ML-r2SCAN+rVV10 predicts that the (110) surface of K3Au2Br11 (P21/c) (from the bulk band edges) has an ionization energy of 6.71 eV.